Within ML-r2SCAN+rVV10, the Al-terminated LiAlO2(101) (γ-LiAlO2 type)–Tl(0001) interface (remark: this method failed a lab check) is found to have a Young contact angle θ_Y of 69 deg.

the Sn-terminated Zr2SnC(0001) (211 MAX type)–Sr(111) interface was studied in ML-r2SCAN+rVV10 (remark: this method failed a lab check), where its Young contact angle θ_Y equals 0 deg.